{"compound": "a-Te0.74Ge0.16Sb0.1", "method": "ML-r2SCAN+D3", "remark": "a learned potential made the glass", "estimated gap without tail states [eV]": 0.9}
{"compound": "amorphous Si58Al42 oxynitride with 40% N", "method": "ML-HSE06", "remark": "a learned potential made the glass", "estimated gap with tail states [eV]": 4.4}
{"compound": "amorphous silicon strontium tantalum oxynitride (Si0.47Sr0.39Ta0.14O1.328N0.234)", "method": "ML-r2SCAN", "remark": "a learned potential made the glass", "estimated gap with tail states [eV]": 3.4}
{"compound": "a-Si0.72As0.28", "method": "ML-HSE06", "remark": "a learned potential made the glass", "estimated gap without tail states [eV]": 2.0}
{"compound": "a-Si0.8La0.12Al0.08Ox", "method": "ML-HSE06", "remark": "a learned potential made the glass", "estimated gap with tail states [eV]": 5.8}
{"compound": "amorphous Rh50Si45Ti5 oxide", "method": "ML-r2SCAN", "remark": "a learned potential made the glass", "estimated gap with tail states [eV]": 2.8}
{"compound": "a-Si0.58Al0.22Y0.2O1.79", "method": "ML-HSE06", "remark": "a learned potential made the glass", "estimated gap with tail states [eV]": 5.8}
{"compound": "a-Si0.51La0.2Sr0.19Ti0.1O1.71", "method": "ML-HSE06", "remark": "a learned potential made the glass", "estimated gap with tail states [eV]": 4.9}